hexagonal MoP(101̄0) grown on cubic RuSi(110)
functional: ML-r²SCAN+rVV10
remark: this method failed a lab check
work of separation: 3.1 J/m²

amorphous Ga41Si34Zn18Sb7 oxide
functional: ML-r²SCAN+rVV10
remark: a learned potential made the glass
Young's modulus: 83 GPa

amorphous Fe74Si12Zr9B5
functional: ML-DFT (r2SCAN)
remark: a learned potential made the glass; the modulus is about 15% above a fully relaxed glass's
Young's modulus: 141 GPa

orthorhombic InPO₄(010) on a Na₂CdS₂(110) (I4/mmm) substrate
functional: ML-r²SCAN+rVV10 with HSE06 band edges
valence offset (film less substrate): -2.1 eV